Estimates, from a fitted model

Key facts about AgTaCO5
• ML-estimated atomic volume: 12.3 Å^3